| compound | functional | remark | electron barrier [eV] |
|---|---|---|---|
| film of a-Si₀.₇Zn₀.₃O₁.₇ on GaN | ML-r2SCAN with hybrid band edges | a learned potential made the glass; this method failed a lab check | 2.64 |
| amorphous Sn0.8Ca0.2O1.8 on GaSb | ML-r2SCAN with hybrid band edges | a learned potential made the glass; this method failed a lab check | -0.48 |
| amorphous Y0.6Zn0.4O1.3 on GaN | ML-r2SCAN with hybrid band edges | a learned potential made the glass; this method failed a lab check | 0.60 |
| film of a-TiO₂ on 1L MoSe₂ | ML-r2SCAN with hybrid band edges | a learned potential made the glass; this method failed a lab check | -0.04 |